The numbers that follow are not calculations or measurements: all are machine-learned estimates of what the specified method would give. Some random noise has been added.

Next is an In(Ge)-S(i) pair in zinc-blende Si0.5Ge0.5 (an ordered alloy), where ML-predicted HSE puts the binding energy (positive if they attract) (between neutral defects) at 0.3 eV.
For a substitutional Na impurity adjacent to an interstitial Ag atom in germanium, we find the ML-predicted HSE E_bind (energy released on pairing) for neutral defects to be 3.0 eV.
Based on ML-predicted HSE, the pairing energy (neutral pair from neutral constituents, positive if bound) for a complex of S at a substitutional site and a Pd interstitial (S_Ge–Pd_i) in germanium is estimated at 1.39 eV.
If ML-predicted HSE is used for Ag on Si's site next to O on Si's site in diamond cubic Si (Fd-3m), the resulting binding energy (positive if they attract) (between neutral defects) is 2.19 eV.
The short answer is that the ML-predicted HSE E_bind (> 0 is attractive) for neutral pair from neutral constituents for Ge-site Na paired with Ge-site F (Na(Ge)–F(Ge)) in zinc-blende SiGe (F-43m, ordered alloy) is about 3.05 eV.
The ML-predicted HSE functional places the Eb for neutral pair from neutral constituents (energy cost of separating the pair) for N on Si's site next to Y on Si's site in diamond cubic Si (Fd-3m) at about 2.9 eV.
